Estimated by a model fitted to DFT

crystal; functional; remark; work of separation W_sep [J m-2]
Pt3Sn(111)/orthorhombic perovskite-structured LaInO3(100); surrogate r2SCAN+rVV10; this method failed a lab check: a work of adhesion's change between two substrates; 1.4